At the ML-r2SCAN with HSE06 band edges level, a missing copper atom in trigonal Cu2AlGaO4 [P-3m1] (remark: further charges may be stable) shows a transition level above valence band (0/-1) of 0.13 eV.
According to ML-r2SCAN with HSE06 band edges, interstitial hydrogen in monoclinic CuMgScSe3 [P2_1/m] (remark: further charges may be stable) has a transition level above valence band (0/-1) of 0.86 eV.
At the ML-HSE06 hybrid DFT level, a nitrogen dopant on a phosphorus site in orthorhombic germanium diphosphide [Pbam] (remark: further charges may be stable) shows a transition level above valence band (0/-1) of 1.70 eV.
At the ML-HSE06 hybrid DFT level, an aluminum dopant on a germanium site in chalcopyrite BeGeAs2 (remark: further charges may be stable) shows a transition level above valence band (0/-1) of 0.04 eV.
According to ML-r2SCAN with HSE06 band edges, a lithium dopant on a calcium site in trigonal CaTiTeO6 [P312] (remark: further charges may be stable) has a transition level above valence band (0/-1) of 1.14 eV.
At the ML-r2SCAN+rVV10 with HSE06 band edges level, a fluorine dopant on an oxygen site in monoclinic SrTiGeO5 [P2_1/c] (remark: further charges may be stable) shows a transition level above valence band (0/-1) of 4.40 eV.
At the ML-HSE06 hybrid DFT level, a nitrogen dopant on a tellurium site in tetragonal BaAgTeF [P4/nmm] (remark: further charges may be stable) shows a transition level above valence band (0/-1) of 0.90 eV.
According to ML-r2SCAN with HSE06 band edges, a missing copper atom in triclinic Cu6P4S9 [P1] (remark: further charges may be stable) has a transition level above valence band (0/-1) of 0.12 eV.
According to ML-HSE06 hybrid DFT, a boron dopant on a beryllium site in rhombohedral MgBe2S3 [R3m] (remark: further charges may be stable) has a transition level above valence band (0/-1) of 3.19 eV.
According to ML-HSE06 hybrid DFT, a fluorine dopant on an oxygen site in tetragonal barium tungstate [I4_1/a] (remark: further charges may be stable) has a transition level above valence band (0/-1) of 5.39 eV.
According to ML-r2SCAN with HSE06 band edges, a missing thallium atom in tetragonal AgTlCdSiSe4 [I-4] (remark: further charges may be stable) has a transition level above valence band (0/-1) of 0.03 eV.
According to ML-DD-RSH-CAM, an oxygen dopant on a nitrogen site in monoclinic barium azide [P2_1/m] (remark: further charges may be stable) has a transition level above valence band (0/-1) of 4.31 eV.
At the ML-r2SCAN with HSE06 band edges level, a lithium dopant on a cadmium site in rhombohedral CdSnF6 [R-3] (remark: further charges may be stable) shows a transition level above valence band (0/-1) of 2.28 eV.
At the ML-HSE06 hybrid DFT level, a lead dopant on a thallium site in triclinic Tl2SiTe3 [P-1] (remark: further charges may be stable) shows a transition level above valence band (0/-1) of 1.19 eV.
According to ML-HSE06 hybrid DFT, a fluorine interstitial in orthorhombic K2HoF5 [Pnma] (remark: further charges may be stable; 4f levels left out) has a transition level above valence band (0/-1) of 2.28 eV.
At the ML-r2SCAN+rVV10 with HSE06 band edges level, an antimony dopant on a tellurium site in orthorhombic Cs2Te3 [Cmc2_1] (remark: further charges may be stable) shows a transition level above valence band (0/-1) of 1.09 eV.